Calculated results with some random noise added

Formula  Symmetry  Case  Functional  Remark  Result
c-Si  -  Al_Si-Pt_Si complex  approximate HSE06  -  binding energy (positive if they attract) (between neutral defects) 1.4 eV
ferroelectric orthorhombic HfO2  -  interstitial H next to interstitial H  approximate HSE06  -  fixed-charge binding energy for H_i(-1) + H_i(-1) → H_i–H_i(-2) 0.26 eV
α-Al2O3  -  Cl substituting for O as a nearest neighbour of a single Ge atom replacing Al  approximate HSE06  -  binding energy (positive if they attract) (between neutral defects) 4.15 eV
β-Ga2O3  -  complex of Si replacing a Ga atom and the O vacancy  approximate HSE06  Si_Ga–v_O(+3) has rearranged away from the named sites  thermodynamic +3/+1 level above the valence band 3.14 eV
wurtzite GaN  -  one B atom in place of a host Ga atom and Al substituting for Ga side by side  approximate HSE06  -  binding energy (positive if they attract) (Fermi level at the valence band's top) -0.09 eV
HfZrO4  Pc  N_O-Y_Zr pair, an ordered alloy  approximate HSE06  -  +3/+2 thermodynamic level (from VBM) 1.02 eV
wurtzite AlN  P63mc  Ga substituting for Al adjacent to the O-on-N substitution  approximate HSE06  -  binding energy (positive if they attract) (Ga_Al(0) + O_N(+1) → Ga_Al–O_N(+1)) -0.11 eV
Si2N2O  Cmc21  Ar migration by the interstitial mechanism, orthorhombic, charge 0  approximate HSE06  -  migration barrier (along [0 0 1]) 0.47 eV
zinc-blende GaAs  F-43m  complex of substitutional gallium on the arsenic sublattice and indium in place of one gallium atom  approximate HSE06  -  binding energy of the neutral pair -0.53 eV
4H-SiC  -  As-on-Si substitution directly beside substitutional Ga on the Si site  approximate HSE06  -  complex binding energy with E_F at the conduction band's bottom 0.56 eV
quartz (SiO2)  P3221  C at an O site  approximate HSE06  -  0/-1 charge-state transition energy above the VBM 4.62 eV
bixbyite In2O3  -  complex of substitutional Ga on the In sublattice and Ga on the In site  approximate HSE06  -  +1/0 level relative to the VBM 0.29 eV